Estimates for ideal, clean interfaces

Compound, Theory, Work of separation per unit area [J m⁻²]
orthorhombic PtSi(101)/orthorhombic ZrSi(001) junction, estimated r2SCAN+rVV10, 2.86